These calculated values have been blurred a little, so none is exact

Calculations on Mg on Hf's site next to Sc on Hf's site in monoclinic HfO2 with approximate HSE06 (remark: the host may rearrange around Mg_Hf–Sc_Hf(+2); the host may rearrange around Mg_Hf–Sc_Hf(+1)) yield a +2/+1 thermodynamic level (from VBM) of 0.43 eV.
With approximate HSE06, we obtain for aluminum substituting for gallium paired with a manganese atom occupying a gallium site in wurtzite GaN (P63mc) a ε(0/-1) referenced to the valence band edge of 1.46 eV.